# A fitted model's guesses for real and hypothetical materials (not simulated directly)

| Crystal | Symmetry | Case | Method | Result |
|---|---|---|---|---|
| rhombohedral Cl6 In1 Tl1 | R-3m, rhombohedral | - | ML-r2SCAN+U+rVV10 | effective mass of electrons along the crystallographic c axis 0.62 m0 |
| La4LiIr2 | C2/m | - | ML-r²SCAN | bare intraband plasma frequency ħω_p 2.74 eV |
| rhombohedral Ga4 Ge3 | R-3m, rhombohedral | - | ML-r²SCAN | average interband ε₂ between 800 and 2500 nm 36.9 |
| Si21SnGe2As18 | C2/c | - | ML-GW (G0W0 from r2SCAN) | estimated smallest same-k valence-to-conduction gap with SOC 1.52 eV |
| YCr12B6 | R-3m | - | ML-r²SCAN | ΘD 698 K |
| Zr6N5 | P4/mmm | (112) surface | ML-r²SCAN | directionally averaged tensile surface stress 3.81 N/m |
| trigonal Ni1 Zn2 | P-3m1, trigonal | - | ML-r²SCAN | ρλ along the worst axis 9.6 ×10⁻¹⁶ Ω m² |